{"compound": "LiBiO3 (lithium bismuthate)", "space_group": "R3, no. 146", "method": "ML-DFT (r2SCAN)", "remark": "without LO-TO splitting", "highest zone-center phonon frequency [cm-1]": 616}
{"compound": "SrAl2S4 (strontium thioaluminate)", "space_group": "I422, no. 97", "method": "ML-DFT (r2SCAN)", "remark": "without LO-TO splitting", "highest zone-center phonon frequency [cm-1]": 508}
{"compound": "CsAlSi2O6", "space_group": "R3, no. 146", "method": "ML-r2SCANh", "remark": "without LO-TO splitting", "highest zone-center phonon frequency [cm-1]": 1100}
{"compound": "CaZnO2", "space_group": "Pna21, no. 33", "method": "ML-DFT (r2SCAN)", "remark": "without LO-TO splitting", "highest zone-center phonon frequency [cm-1]": 563}
{"compound": "Sc3WN5", "space_group": "P21/m, no. 11", "method": "ML-DFT (r2SCAN)", "remark": "without LO-TO splitting", "highest zone-center phonon frequency [cm-1]": 918}
{"compound": "Nb3Ti", "space_group": "Pm-3n", "method": "ML-DFT (r2SCAN)", "remark": "without LO-TO splitting", "highest zone-center phonon frequency [cm-1]": 240}
{"compound": "SbAsO5", "space_group": "P4/nmm, no. 129", "method": "ML-r2SCAN+rVV10", "remark": "without LO-TO splitting", "highest zone-center phonon frequency [cm-1]": 980}
{"compound": "Ra2CaHgRu2F14", "space_group": "C2/c, no. 15", "method": "ML-r2SCAN+U", "remark": "without LO-TO splitting", "highest zone-center phonon frequency [cm-1]": 577}
{"compound": "NbAlIn2S2O2", "space_group": "Pmmm", "method": "ML-DFT (r2SCAN)", "remark": "without LO-TO splitting", "highest zone-center phonon frequency [cm-1]": 704}
{"compound": "Li2SrCrN3", "space_group": "Pbca, no. 61", "method": "ML-DFT (r2SCAN)", "remark": "without LO-TO splitting", "highest zone-center phonon frequency [cm-1]": 904}
{"compound": "ScGa6Ir5", "space_group": "P21/m, no. 11", "method": "ML-DFT (r2SCAN)", "remark": "without LO-TO splitting", "highest zone-center phonon frequency [cm-1]": 279}
{"compound": "NaHf6N7", "space_group": "P6/mmm", "method": "ML-DFT (r2SCAN)", "remark": "without LO-TO splitting", "highest zone-center phonon frequency [cm-1]": 645}